Properties predicted by machine learning for real and hypothetical materials.

ML-hybrid DFT (HSE06) gives the (10-1) monoclinic Y2SnMnO6 surface (P2_1/c, monoclinic) (from the bulk band edges) an ionization energy of 5.40 eV.
ML-hybrid DFT (HSE06) predicts that the (10-10) hexagonal Cs2LiC6N9 surface (P6_3/m, hexagonal) (from the bulk band edges) has an ionization energy of 6.56 eV.
ML-hybrid DFT (HSE06) predicts that the (001) monoclinic SnNb2O7 surface (Cm, monoclinic) (from the bulk band edges) has an ionization energy of 8.76 eV.
ML-hybrid DFT (HSE06) gives the (01-12) surface of CuInSnSe4 (R32) (from the bulk band edges) an ionization energy of 6.06 eV.